Estimates, from a fitted model

# ML-estimated φ [electron-volts]; ML-estimated bulk modulus [GPa]; ML-estimated formation enthalpy per atom [eV/atom]; ML-estimated fusion temperature [kelvin]
Ti2SiTe4Se2 | 5.16 28.6 -0.72 1135
Al5PtRh | 4.38 142 -0.78 1575
P0.99Te0.01 | 4.44 24.0 -0.02 880
BaSrTeF | 2.92 39.6 -2.70 1523
Fe2As3 [#116] | 4.71 113 -0.22 1181
Mn3Bi2O6 | 4.45 77 -1.65 1372
La0.21Sr0.79Si6 | 4.00 83 -0.19 1280
BaAl2C2 | 2.73 103 -0.32 1947
Ti0.8Mg0.2O | 3.32 183 -2.84 2261
Na0.1Li0.9 | 2.89 11.8 -0.01 429
Ba3S4 | 3.51 39.6 -2.06 1539
CH6NSn0.5Te0.5Cl3 | 4.95 12.4 -0.52 458
Ca(CoC)2 | 3.29 121 -0.17 1632
Ca2Sb12P7 | 4.55 42.0 -0.22 867
Na3RuSe4 | 4.19 25.0 -0.78 853
Rb6YSe3I21 | 5.05 12.2 -0.86 703
SnP2O6 | 5.10 36.3 -2.18 855
La0.45Sr0.55B6 [#221] | 2.58 168 -0.46 2736
Re5B6 [#65] | 5.07 393 -0.34 2544
AlGaSb2 | 4.76 57 -0.25 1034
Mn(CrTe2)2 | 4.89 41.7 -0.43 1203
Ca0.41La0.59B6 | 2.72 175 -0.47 2719
Ge0.8Si0.2O2 | 5.90 58 -2.20 1337
Cr3O5 | 5.23 235 -2.32 2466
RuSn | 4.47 143 -0.19 1770
Bi9Pt13 [#164] | 4.56 123 -0.22 1168
Si0.99Ge0.01 | 4.92 95 -0.07 1599
Re0.1Tc0.9 | 4.91 303 -0.06 2412
Zr4O | 3.75 128 -1.25 1952
Nb3Fe8 | 4.38 192 -0.09 1697
VI | 4.25 28.1 -0.56 1254
La0.7Sr0.3B6 | 2.51 170 -0.49 2877